Rough figures, taken from calculations and perturbed at random.

In this work, the segregation energy (from the interior of GaAs) for In0.5Ga0.5P on GaAs(001) with Cu incorporated interstitially at the interface (1.56×10¹⁴ cm⁻²) at the approximate HSE06 level is about -0.1 eV.
If you need the segregation energy (from the interior of Ge) for the Ge/Si0.25Ge0.75(001) heterojunction with Br incorporated interstitially at the interface (0.79×10¹⁴ cm⁻²) (remark: the alloy is an ordered stand-in), approximate r2SCAN gives about 0.0 eV.
With approximate r2SCAN, the segregation energy (from the interior of GaN) for Sc in place of Al or Ga at the interface of Al0.25Ga0.75N on GaN(0001) (2.85×10¹⁴ per cm²) is about -0.06 eV.
In approximate r2SCAN, the segregation energy (from the interior of Si0.75Ge0.25) associated with substitutional As on Ge or Si sites at the Si0.75Ge0.25/Si(110) interface (0.6×10¹⁴ cm⁻²) (remark: the alloy is an ordered stand-in) is about 0.0 eV.
For reference, the approximate r2SCAN segregation energy (from the interior of GaAs) for Ga- or In-site Ge at the In0.5Ga0.5P-on-GaAs(001) interface (0.78×10¹⁴ cm⁻²) is -0.05 eV.
For substitutional P on the As site at the Al0.5Ga0.5As/GaAs(001) interface (0.78×10¹⁴ cm⁻²), the segregation energy (from the interior of GaAs) expected from approximate r2SCAN is -0.06 eV.
For a system consisting of As- or P-site N at the In0.5Ga0.5P-on-GaAs(001) interface (1.56×10¹⁴ cm⁻²), the approximate r2SCAN segregation energy (from the interior of GaAs) is -0.2 eV.
Method: approximate HSE06; property: segregation energy (from the interior of InP); structure: Al- or In-site Be at the In0.5Al0.5As-on-InP(001) interface (1.43×10¹⁴ cm⁻²); value: about -0.16 eV.
The approximate r2SCAN number for the segregation energy (from the interior of In0.5Al0.5P) of Sn in place of Al, Ga or In at the interface of In0.5Al0.5P on In0.5Ga0.5P(001) (0.78×10¹⁴ per cm²) is about -0.02 eV.
Based on approximate HSE06, the segregation energy (from the interior of Si) for substitutional Be on Ge or Si sites at the Si0.5Ge0.5/Si(110) interface (1.19×10¹⁴ cm⁻²) (remark: the alloy is an ordered stand-in) is estimated at about -0.60 eV.
For Ge on (001)-oriented Si0.25Ge0.75 with Sb occupying Ge or Si lattice sites at the interface (1.59×10¹⁴ cm⁻²) (remark: the alloy is an ordered stand-in), the segregation energy (from the interior of Si0.25Ge0.75) at the approximate HSE06 level of theory is 0.0 eV.
